Estimates, from a fitted model

# ML-estimated heat of formation [eV/atom]; ML-estimated highest zone-center phonon frequency [cm^-1]; ML-estimated melting temperature T_m [kelvins]; ML-estimated Debye temperature [K]
NiTe1.57S0.2: -0.24, 280, 1081, 224
Cu2Br (P4/nmm): -0.31, 210, 913, 179
In1 Li1 O1: -1.50, 530, 975, 291
Cu2Bi: 0.07, 190, 898, 220
Bi6 Mn2: -0.04, 140, 667, 122
Ge1 V4: -0.31, 290, 1978, 488
Rh₀.₉Ru₀.₁: 0.00, 240, 2039, 462
Hf4N3: -1.70, 550, 2946, 411
PB2: -0.34, 1000, 2037, 987
Bi2 Os1: 0.20, 170, 1155, 185
tetragonal Ag1 Se1 (I4/mcm): -0.10, 200, 864, 154
cubic Si3 Y1 (Pm3̄m): -0.37, 360, 1347, 413
Y2MnO4: -3.40, 630, 2156, 467
Al2 Ca1 H8: -0.22, 1800, 684, 532
As1 F3: -2.19, 690, 299, 186
F13 Ge1 I9: -1.22, 540, 431, 149
O2 P1 Rb1: -2.19, 1000, 838, 242
Al1 Zn1: -0.06, 240, 747, 351
ordered Cs₁.₅K₀.₅O: -1.23, 280, 796, 130
LaSn2Cl11: -1.54, 360, 531, 163
Fe₀.₇W₀.₃Si₀.₉₈: -0.35, 460, 1672, 520
Er1 Mg3: -0.10, 240, 1096, 311
S1 V2: -0.76, 430, 1908, 513
Br1 Ga1 H6 O10: -0.65, 2900, 396, 316
S7 Ta4: -1.19, 410, 1704, 261
FeSBr3F6: -1.52, 920, 363, 162
orthorhombic K₁.₂₄₈Li₁.₈₇₂PO₄ (Pnma): -2.64, 1100, 1276, 476
Ag1 Re1 S4: -0.32, 470, 1027, 201
Zn2Hg (P63/mmc): -0.01, 140, 519, 202
Ca5CrO8 (P21/c): -2.94, 770, 1839, 489
Cr3 Sn1: 0.03, 270, 1601, 401
Hf3 In7: -0.27, 180, 1356, 240